| Crystal | Symmetry | Method | E_form [eV/atom] |
|---|---|---|---|
| Ca11MnSb9 | Iba2 | ML-r2SCAN+rVV10 | -1.12 |
| InNi5Sb | P4/mmm | ML-DFT-r2SCAN | -0.04 |
| Cu2HfP2Ti3 | P3m1 | ML-DFT-r2SCAN | -0.81 |
| Ag2Hg2NiTe4 | I222 | ML-HSEsol | -0.12 |